The (20-21) surface plane of Au6Bi2Fe (P-62m, No. 189) was studied in ML-r2SCAN, where its ΔE_S* (r2SCAN) equals -0.9 eV.